Rough figures, taken from calculations and perturbed at random

approximate HSE06 run on wurtzite GaN, nearest-neighbour configuration of the Cd-on-Ga substitution and Mg on the Ga sublattice finished: binding energy (positive if they attract) (Cd_Ga(-1) + Mg_Ga(-1) → Cd_Ga–Mg_Ga(-2)) = -0.39 eV
approximate HSE06 run on baddeleyite (ZrO2), single C atom replacing O paired with Al occupying one Zr site at nearest-neighbour distance finished: energy gain upon Al_Zr(-1) + C_O(+2) → Al_Zr–C_O(+1) = 2.68 eV
approximate HSE06 run on rock-salt MgO, vacant Mg site immediately neighbouring the V_O defect finished: binding energy for E_F pinned at the conduction band's bottom = -0.19 eV
approximate HSE06 run on crystalline InGaZnO4, with Ga and Zn ordered in rows, complex of N replacing an O atom and a vacancy on the O site (remark: N_O–v_O(+6) may not be converged; N_O(+4) may not be converged) finished: reaction energy gain for N_O(+4) + v_O(+2) → N_O–v_O(+6) = -1.89 eV
approximate HSE06 run on α-quartz SiO2 (space group P3221), Al_Si-B_Si pair (remark: the host may rearrange around Al_Si–B_Si(0)) finished: E_B (neutral) = 1.09 eV
approximate HSE06 run on zinc-blende GaAs, Be_Ga-Cu_Ga complex finished: charge-conserving binding energy for Be_Ga(-1) + Cu_Ga(-1) → Be_Ga–Cu_Ga(-2) = -0.2 eV
approximate HSE06 run on monoclinic HfO2, Ta at a site normally held by Hf directly beside the Zr-on-Hf substitution finished: energy released by the reaction Ta_Hf(-1) + Zr_Hf(0) → Ta_Hf–Zr_Hf(-1) = -0.05 eV
approximate HSE06 run on wurtzite AlN, Ge on the Al sublattice and Mg occupying one Al site side by side finished: binding energy for Ge_Al(-1) + Mg_Al(-1) → Ge_Al–Mg_Al(-2) = -0.31 eV